Approximate values: calculated results with some random noise added.

In approximate r²SCAN+rVV10 with HSE06 band edges, the barrier height for holes going from the bottom layer to the top layer associated with a Mo0.75W0.25Te2/PtTe2 heterobilayer (remark: this method failed a lab check: barrier for holes) is about 0.46 eV.
The predicted barrier height for holes going from the first layer to the second layer for the SiGe (Ge content 43.75%)/SiSn (Sn content 9.375%) heterojunction, coherently strained to (001)-oriented Si, using approximate HSE06 with spin–orbit coupling, is about 0.11 eV.
Approximate hybrid DFT (HSE06) binding energy of the complex (positive if bound) for neutral pair from neutral constituents for substitutional Zn on the Ga site adjacent to substitutional C on the O site (ZnGa–CO) in monoclinic gallium oxide: 1.7 eV.
Applied to C on O's site next to Sn on Hf's site in monoclinic HfO2 (P21/c), approximate DFT (r2SCAN) gives the ΔE relative to the closest pair (lowest found, q = -2, d = 4.02 Å) as 1.1 eV.
The approximate PBE0 result for the (+/0) donor level above the valence band of N on O's site next to a vacancy of O in Si2N2O (Cmc21) is about 2.03 eV.
